Machine-learning estimates, not calculations

ML-HSE run on monoclinic HfO2 (P21/c), La–Te defect pair (LaHf–TeO) (remark: shallow levels aren't counted) finished: (+3/+5) thermodynamic transition level above the valence band edge = 1.06 eV
ML-r²SCAN run on 4H-SiC, vacancy-mediated Ta diffusion on the C sublattice, q = +1 finished: migration barrier = 5.59 eV